At the ML-r²SCAN+rVV10 level, MoB2(10−14) (rhombohedral MoB2 type) with a Pt(001) overlayer (remark: this method failed a lab check) shows a work of separation of 4.45 J m-2.

At the ML-HSE06 + spin-orbit coupling level, In0.3125Ga0.6875As0.1875Sb0.8125/In0.0625Al0.9375Sb on GaSb(001) (remark: this method failed a lab check) shows a conduction band discontinuity ΔEc (positive if higher in In0.0625Al0.9375Sb) of 0.76 eV.

According to ML-HSE06 + spin-orbit coupling, the AlSb0.375As0.625/Hg0.1875Zn0.6875Cd0.125Se heterojunction, pseudomorphic on InP(001) (remark: this method failed a lab check) has a valence band discontinuity ΔEv (positive if higher in AlAs0.625Sb0.375) of 0.68 eV.

At the ML-r²SCAN+rVV10 level, 2L-SnSb2Te4 (remark: this method failed a lab check) shows a work of separation of 0.326 J m-2.

At the ML-r2SCAN level, the a-SiO2/a-HfO2 interface with Bi–Po oxide interlayer (cation ratio 50:50) (remark: a learned potential made the glass; this method failed a lab check; the HfO2 is largely crystalline) shows a Vt shift of -0.807 V.

According to ML-r2SCAN, InCu2Ca8 (space group Cm) has a predicted band-gap energy of 0.00 eV.

At the ML-r2SCAN level, a Re3Cr/a-SiO2 stack (remark: a learned potential made the glass; this method failed a lab check) shows a WF_eff of 4.22 eV.

According to ML-r²SCAN+rVV10 with HSE06 band edges, TeO2(101) (paratellurite type) with a CuZn(110) overlayer has an n-type Schottky barrier height of 1.53 eV.